Estimates from a network trained on simulations for known or invented materials (not calculations)

Calculations on the Sr0.5Pb0.5Zr0.5Sn0.5O3/La0.5Y0.5Al0.25Sc0.75O3 interface on a (001) KTaO3 substrate with an ML model of a dielectric-dependent hybrid with spin–orbit coupling (remark: this method failed a lab check) yield a valence band offset Ev(Sr0.5Pb0.5Zr0.5Sn0.5O3) − Ev(La0.5Y0.5Al0.25Sc0.75O3) of 0.6 eV.

With ML-r2SCAN, we obtain for Ca5PdV12O36 [P-1, no. 2] a bulk elastic modulus of 65 GPa.

With ML-r2SCAN, we obtain for BaCaNdHSe3 [I-4, no. 82] (remark: 4f levels left out) a predicted band gap Eg of 2.4 eV.

With ML-r²SCAN+rVV10, we obtain for a (0001) slab of K6YSb3O12 [R3m, no. 160] a surface energy σ of 0.7 J/m^2.